Within ML-r²SCAN shifted to the HSE06 gap, K6Zn9W2O18 in I4/mmm, tetragonal is found to have a direct-transition absorption onset at α = 1 × 10⁴ cm⁻¹ of 4.2 eV.
BaY2F8 in I-42m, tetragonal was studied in ML-r²SCAN shifted to the HSE06 gap, where its direct-transition absorption onset at α = 1 × 10⁴ cm⁻¹ equals 9.5 eV.
Within ML-r²SCAN+rVV10 shifted to the HSE06 gap, Ca2Al2S5 in P-3m1 is found to have a direct-transition absorption onset at α = 1 × 10⁴ cm⁻¹ of 3.5 eV.
Within ML-r²SCAN+U shifted to the HSE06 gap, BaCoWO6 in C2, monoclinic is found to have a direct-transition absorption onset at α = 1 × 10⁴ cm⁻¹ of 3.1 eV.
Within ML-r²SCAN shifted to the HSE06 gap, Sr2PtO4 in Pbca, orthorhombic is found to have a direct-transition absorption onset at α = 1 × 10⁴ cm⁻¹ of 2.3 eV.
LiKZrF6 in P42nm, tetragonal was studied in ML-r²SCAN+U shifted to the HSE06 gap, where its direct-transition absorption onset at α = 1 × 10⁴ cm⁻¹ equals 9.1 eV.
Within ML-r²SCAN shifted to the HSE06 gap, Li2Ag2ThS4 in P2/m, monoclinic is found to have a direct-transition absorption onset at α = 1 × 10⁴ cm⁻¹ of 3.0 eV.
Within ML-r²SCAN+rVV10 shifted to the HSE06 gap, NF3·HF in P-1, triclinic is found to have a direct-transition absorption onset at α = 1 × 10⁴ cm⁻¹ of 9.1 eV.